compound & symmetry & method & vibrational part of the static dielectric constant \\
\hline
Y$_2$MoO$_6$ & No. 121 & ML-r²SCAN & 8.8 \\